ML-r²SCAN predicts that the (010) surface of BaAu6Al2Sn2 [P-1] has a workfunction of 3.87 eV.